Machine-learning estimates, not calculations

surrogate r2SCAN+rVV10 run on MoB(001) [I41/amd]/Sr2Nb5O9(001) [P4/mmm] junction finished: work of separation = 1.68 J/m²
surrogate r2SCAN+rVV10 run on YMg(100) [Pm-3m]/Nb3Au(111) [Pm-3n] junction finished: work of separation = 3.1 J/m²